# Learned estimates of DFT results for possibly hypothetical materials (not simulated directly)

| Formula | Functional | Remark | Separation work [J/m^2] |
|---|---|---|---|
| Fd-3m LuRh2(111) on P-3m1 MgO2H2(0001) | ML-r²SCAN+rVV10 | this method failed a lab check | 1.27 |